{"formula": "Li8La4TiNb7O28(11-2) surface", "sg": "Pm", "xc": "ML-r2SCAN", "surface energy per unit area [J/m²]": 1.04}
{"formula": "C3Fe4", "sg": "C2/m", "xc": "ML-r2SCAN", "shear modulus [GPa]": 104}